Machine-learning estimates, not calculations

rutile SnO2, complex of a Ba atom occupying a Sn site and N at an O site
functional: ML-predicted HSE06
reaction energy gain for Ba_Sn(0) + N_O(+3) → Ba_Sn–N_O(+3): 4.03 eV

monoclinic ZrO2, Ru interstitial, q = +2
functional: ML-predicted r2SCAN
hopping barrier for long-range diffusion: 3.4 eV

β-Ga2O3 [C2/m], nearest-neighbor pair of an Y_Ga substitution and Ti replacing a Ga atom
functional: ML-HSE06
binding energy (Fermi level at mid-gap): 0.14 eV

wurtzite GaN, As_N substitution paired with substitutional W on the Ga sublattice
functional: surrogate HSE06
remark: shallow levels aren't counted
thermodynamic +2/+1 level above the valence band: 1.82 eV

CaF2, Se_F–V_F complex [0], fluorite-type
functional: surrogate HSE06
hopping barrier for long-range diffusion: 2 eV

zinc-blende GaAs, F occupying one As site paired with an interstitial Ni atom at nearest-neighbour distance
functional: surrogate HSE06
binding energy, neutral complex from neutral partners: 0.79 eV

zinc-blende AlAs [F-43m], Co at an interstitial site with substitutional Mg on the Al site as its nearest neighbour
functional: surrogate HSE06
binding energy at E_F = the conduction band's bottom: 0.46 eV

bixbyite Y2O3, Ga_Y substitutional defect with the Ca_Y substitutional defect as its nearest neighbour
functional: ML-estimated HSE06
neutral complex dissociation energy: 0.58 eV

silicon, complex of a single C atom replacing Si and the P-on-Si substitution at nearest-neighbour separation
functional: ML-HSE06
remark: shallow levels aren't counted
thermodynamic charge transition level (0/-1) from the valence band: 0.89 eV

4H-SiC, complex of P on the C sublattice and Ga on the C sublattice at nearest-neighbour separation
functional: ML-estimated HSE06
binding energy for E_F pinned at the conduction band's bottom: 0.33 eV

monoclinic HfO2, extra, interstitial O atom beside P substituting for Hf
functional: surrogate HSE06
remark: shallow levels aren't counted
+1/-1 thermodynamic level (from VBM): 2.05 eV

theta-Al2O3 [C2/m], Si_O substitution paired with a C_i interstitial
functional: ML-HSE06
remark: shallow levels aren't counted
thermodynamic +5/+4 level above the valence band: 0.48 eV